1. a-SiHfZrON (17.7 at.% Si, 9.6 at.% Hf, 9.6 at.% Zr, 42.3 at.% O and 20.9 at.% N): ML-r²SCAN+rVV10 (remark: a learned potential made the glass) Young's modulus 131 GPa
2. Sb3AlO6 (P-1): an ML model of an optimally tuned hybrid with spin-orbit coupling estimated band gap 4.39 eV